Neither calculated nor measured, every value below is a machine-learned model's estimate of what the named method would find. Some random noise has been added.

For Ta substituting for In with Sb at a site normally held by O as its nearest neighbour in crystalline InGaZnO4, with Ga and Zn ordered in rows, ML-HSE06 gives the binding energy (neutral pair relative to its separate neutral parts, positive if bound) as 0.6 eV.
Entry for the nearest-neighbour configuration of the P_Al substitutional defect and one vanadium atom in place of a host Al atom in θ-Al2O3 (remark: all defects neutral): ML-HSE06 pairwise binding energy = about 1.6 eV.
With ML-HSE06, the defect binding energy (pair and separate parts all uncharged, positive means bound) for a complex of an extra Hf atom between lattice sites and a single Fe atom replacing Sn at nearest-neighbour separation in litharge-type SnO is about 1.0 eV.
The ML-HSE06 value of the binding energy (separated minus paired, all defects neutral) for interstitial Sc as a nearest neighbour of a single Al atom replacing Mo in bulk 2H-MoS2 is about 1.76 eV.
Question: For the centre in θ-Al2O3 resulting from the capture of an extra Ag atom between lattice sites by an empty O lattice site (remark: all defects neutral), what is the defect-pair binding energy in ML-HSE06? Answer: 4.2 eV.
